Estimated by a model fitted to DFT

{"compound": "α-Ti3SiC2(0001) with a hexagonal Ti(10-11) overlayer", "method": "ML-estimated r2SCAN+rVV10", "work of separation [J/m²]": 5.13}
{"compound": "D019 Ti3Al(0001) with a hexagonal Hf2S(0001) overlayer", "method": "ML-estimated r2SCAN+rVV10", "work of separation [J/m²]": 3.96}
{"compound": "Fd-3m HfMo2(111) on Im-3m Mo(110)", "method": "ML-estimated r2SCAN+rVV10", "work of separation [J/m²]": 5.82}
{"compound": "WC-type ZrTe(11-20) with a tetragonal Y2BiO2(101) overlayer", "method": "ML-estimated r2SCAN+rVV10", "work of separation [J/m²]": 1.28}
{"compound": "cubic GaP(110) with a trigonal Sb2Te(0001) overlayer", "method": "ML-estimated r2SCAN+rVV10", "remark": "this method failed a lab check: work of separation", "work of separation [J/m²]": 0.39}
{"compound": "chalcopyrite-type CuPN2(110) with a cubic SrHg(100) overlayer", "method": "ML-estimated r2SCAN+rVV10", "remark": "this method failed a lab check: work of separation", "work of separation [J/m²]": 2.92}
{"compound": "hexagonal TiSe(10-10) with a cubic YZn(100) overlayer", "method": "ML-estimated r2SCAN+rVV10", "work of separation [J/m²]": 2.18}
{"compound": "CaO(001) with an Au(001) overlayer", "method": "ML-estimated r2SCAN+rVV10", "remark": "this method failed a lab check: a work of adhesion's change between two substrates", "work of separation [J/m²]": 0.91}
{"compound": "cubic V3Sb(100) with a hexagonal MnAs(10-10) overlayer", "method": "ML-estimated r2SCAN+rVV10", "work of separation [J/m²]": 2.73}
{"compound": "P-6m2 NbN(10-10) on R32 Ni3S2(01-12)", "method": "ML-estimated r2SCAN+rVV10", "work of separation [J/m²]": 2.39}
{"compound": "cubic MgSe(100) with an orthorhombic La3TaO7(100) overlayer", "method": "ML-estimated r2SCAN+rVV10", "work of separation [J/m²]": 0.5}
{"compound": "Im-3m W(110) on Fm-3m Ag(111)", "method": "ML-estimated r2SCAN+rVV10", "work of separation [J/m²]": 3.34}
{"compound": "face-centered cubic Ag(111) with a hexagonal Zr5Al3C(0001) overlayer", "method": "ML-estimated r2SCAN+rVV10", "work of separation [J/m²]": 2.51}
{"compound": "palmierite-type Sr3V2O8(01-12) with a cubic LiCl(100) overlayer", "method": "ML-estimated r2SCAN+rVV10", "work of separation [J/m²]": 0.68}
{"compound": "rhombohedral InF3(01-12) with a trigonal Sm2O2S(01-11) overlayer", "method": "ML-estimated r2SCAN+rVV10", "work of separation [J/m²]": 1.37}
{"compound": "L12 Ni3Si(100) with a trigonal Ti2O(0001) overlayer", "method": "ML-estimated r2SCAN+rVV10", "work of separation [J/m²]": 6}
{"compound": "Fm-3m HoAs(100) on Fd-3m ZnGa2O4(110)", "method": "ML-estimated r2SCAN+rVV10", "remark": "this method failed a lab check: work of separation", "work of separation [J/m²]": 1.46}
{"compound": "P63/mcm Ti5Si3(0001) on P-6m2 WC(11-20)", "method": "ML-estimated r2SCAN+rVV10", "work of separation [J/m²]": 4.2}
{"compound": "P4/mmm MnIr(110) on F-43m LiAlSi(100)", "method": "ML-estimated r2SCAN+rVV10", "remark": "this method failed a lab check: work of separation", "work of separation [J/m²]": 3.37}
{"compound": "tetragonal ScVO4(100) with a rhombohedral Ti8C5(0001) overlayer", "method": "ML-estimated r2SCAN+rVV10", "remark": "this method failed a lab check: work of separation", "work of separation [J/m²]": 3.46}
{"compound": "Fm-3m NaCl(100) on Fd-3m CoAl2O4(100)", "method": "ML-estimated r2SCAN+rVV10", "work of separation [J/m²]": 0.89}
{"compound": "polar orthorhombic ZrO2(110) with a tetragonal MnAl(001) overlayer", "method": "ML-estimated r2SCAN+rVV10", "remark": "this method failed a lab check: work of separation", "work of separation [J/m²]": 1.91}
{"compound": "cubic ZrO2(111) with a chalcopyrite AgGaTe2(101) overlayer", "method": "ML-estimated r2SCAN+rVV10", "work of separation [J/m²]": 0.37}
{"compound": "β-Co(111) with a D03-ordered Fe3Al(100) overlayer", "method": "ML-estimated r2SCAN+rVV10", "work of separation [J/m²]": 4.72}